Rough figures, taken from calculations and perturbed at random.

Method: approximate HSE06 hybrid DFT; property: pair binding energy for neutral defects (positive if bound); structure: the $\mathrm{F_{i}}$-$\mathrm{B_{Si}}$ complex in zincblende SiGe (compositionally ordered alloy) (remark: B_Si–F_i(0) can rearrange into a lower defect; B_Si–F_i can rearrange into a lower defect; B_Si(-1) can rearrange into a lower defect; F_i can rearrange into a lower defect); value: 1.3 eV.
Here the segregation energy per defect for a Σ27(552) grain boundary in Mo, second form, with its roomy atom taken out is given by approximate r2SCAN meta-GGA as -0.5 eV.
Note on the $\mathrm{Va_{O}}$-$\mathrm{Mg_{Sc}}$ complex in C-type scandium sesquioxide: minimum computed energy of the pair at 4.17 Å relative to the pair at its shortest separation (total charge +1) with approximate r2SCAN meta-GGA is 0.6 eV.
The work of separation W$_{sep}$ obtained with approximate r2SCAN+rVV10 for tetragonal MoSi$_2$ (001) grown on tetragonal AgTaF$_6$ (001) (remark: this method failed a lab check: work of separation) is 0.78 J/m^2.
The approximate r2SCAN+rVV10 with HSE06 band edges value of the band offset VBM(CaF$_2$) − VBM(BaSrTi$_2$O$_6$) for cubic CaF$_2$ (110) on tetragonal BaSrTi$_2$O$_6$ (100) [perovskite (110)] is -3.55 eV.
The pair binding energy for neutral defects (positive if bound) that approximate HSE06 hybrid DFT assigns to a vacancy of O next to interstitial H in wurtzite BeO (P63mc) is about 2.8 eV.
Approximate r2SCAN meta-GGA puts the metastable acceptor level (1-/0) above E$_v$ for F on O's site next to Hf on Si's site in α-quartz SiO2 (P3221) at about 3.7 eV.
Property: band offset VBM(TeO$_2$) − VBM(AlOCl); system: AlOCl on TeO2 (remark: this method failed a lab check: barrier for holes); approximate r2SCAN+rVV10 with HSE06 band edges value: about 2.4 eV.
